These notes report only estimates from a machine-learned model of what the named methods would give, not calculations or measurements. Some random noise has been added.

Our ML-estimated HSE06 estimate of the binding energy for substitutional Br on the O site immediately neighbouring one Ag atom in an interstitial position in rock-salt MgO (remark: all defects neutral) is about 0.0 eV.
ML-estimated HSE06 defect binding energy (pair and separate parts all uncharged, positive means bound) for one Cr atom in an interstitial position adjacent to a single Co atom replacing Si in 4H-SiC: 3.8 eV.
[ML-estimated HSE06] The pairwise binding energy for the Sc-on-Hf substitution in the first coordination shell of Bi substituting for Si in hafnon, HfSiO4 (remark: all defects neutral) is about 5.73 eV.
The entry for P occupying one O site and the Te_O substitutional defect on neighbouring sites in MgO records the ML-estimated HSE06 neutral binding energy (referenced to the two isolated neutral defects, positive if pairing is favoured) as 0.4 eV.
For reference, the ML-estimated HSE06 association energy (energy released on pairing, with all species neutral) for a pair of adjacent defects in HfZrO4 comprising Sr occupying one Zr site and substitutional S on the O site is 0.5 eV.
The ML-estimated HSE06 value of the complex binding energy (sum of the two neutral formation energies minus that of the neutral pair) for the Mn interstitial and the Nb_Zn substitutional defect on neighbouring sites in zinc-blende ZnSe is 2.6 eV.
In the ML-estimated HSE06 description of the nearest-neighbour pair of an extra Sc atom on the monolayer and the Au adatom in monolayer WSe2, the binding energy (drop in energy from two distant neutral defects to one neutral pair) is 3.6 eV.
Result for a complex of an extra Ag atom between lattice sites and Zn occupying one Hf site at nearest-neighbour separation in hafnon, HfSiO4, ML-estimated HSE06 level, defect binding energy (pair and separate parts all uncharged, positive means bound): about 6.6 eV.
Note on a defect pair in hafnon, HfSiO4 with Al on the Hf sublattice next to As at a site normally held by Hf (remark: all defects neutral): defect-defect binding energy with ML-estimated HSE06 is 4.3 eV.
In the case of an interstitial Zr atom paired with Si at a site normally held by O at nearest-neighbour distance in Cu2O (Pn-3m), the binding energy (energy released when two neutral defects form a neutral pair) from ML-estimated HSE06 is 1.8 eV.
Question: For a defect pair in monoclinic HfO2 with a single Mn interstitial next to substitutional Si on the Hf site (remark: all defects neutral), what is the defect-defect binding energy in ML-estimated HSE06? Answer: about 2.31 eV.
For the 1NN complex of the W-on-Cu substitution with substitutional Na on the Cu site in Cu2O, the neutral-state binding energy expected from ML-estimated HSE06 is 0.77 eV.
Applied to one Ti atom in place of a host B atom immediately neighbouring interstitial Cl in cubic BN, ML-estimated HSE06 gives the pair binding strength (energy by which the neutral pair lies below its separate neutral constituents) as about 4.2 eV.
For the nearest-neighbour configuration of As occupying one Sb site and Ba on the Ga sublattice in GaSb (F-43m), the ML-estimated HSE06 neutral binding energy (referenced to the two isolated neutral defects, positive if pairing is favoured) is about 0.72 eV.
With the ML-estimated HSE06 functional, the binding energy (energy released when two neutral defects form a neutral pair) for Au substituting for In paired with one Ge atom in place of a host In atom at nearest-neighbour distance in InP works out to 1.3 eV.
Next is La2O3 (P-3m1) containing one Ag atom in an interstitial position and Br on the O sublattice as nearest neighbours, where ML-estimated HSE06 puts the neutral-pair binding energy at about 0.28 eV.
The binding energy (energy released when two neutral defects form a neutral pair) that ML-estimated HSE06 assigns to Mo at a site normally held by W in the first coordination shell of Ag on the W sublattice in WSe2 (P63/mmc) is 0.34 eV.
For a defect pair in monolayer WS2 with one As atom in place of a host S atom next to an extra S atom on the monolayer, the pair binding energy (neutral charge states, negative if unbound) at the ML-estimated HSE06 level of theory is about 1.7 eV.
